Surrogate-model predictions

| Crystal | Symmetry | System | Theory | Remark | Result |
|---|---|---|---|---|---|
| wurtzite BeO | P63mc | Mg on Be's site next to interstitial O | surrogate HSE06 | shallow levels aren't counted | transition level below conduction band (-2/-4) 0.25 eV |
| rock-salt MgO | - | complex of substitutional Ba on the Mg sublattice and substitutional F on the O sublattice | estimated HSE06 | shallow levels aren't counted | (+2/+1) level measured from the valence band maximum 0.19 eV |
| baddeleyite (ZrO2) | - | nearest-neighbor pair of an O_i interstitial and a P_Zr substitution | surrogate HSE06 | shallow levels aren't counted | E_C − ε(+1/-1) 3.11 eV |
| 4H-SiC | - | C vacancy paired with interstitial K | surrogate HSE06 | - | binding energy of the neutral pair 2.49 eV |
| alpha-quartz SiO2 | P3221 | first-neighbour pair formed by an empty O lattice site and the Ag-on-Si substitution | surrogate HSE06 | shallow levels aren't counted | +1/-1 charge-state transition energy above the VBM 2.46 eV |
| tetragonal SrTiO3 | - | gallium at a strontium site paired with a sodium atom occupying a strontium site | ML-estimated HSE06 | shallow levels aren't counted | transition level above valence band (0/-2) 3.22 eV |
| hexagonal La2O3 | - | C_La-K_i pair | surrogate HSE06 | - | charge-neutral pair binding energy 2.8 eV |
| monoclinic HfO2 | - | substitutional Y on the Hf site next to a single Cd atom replacing Hf | ML-HSE06 | - | stabilization energy of the pair in Cd_Hf(0) + Y_Hf(0) → Cd_Hf–Y_Hf(0) 0.84 eV |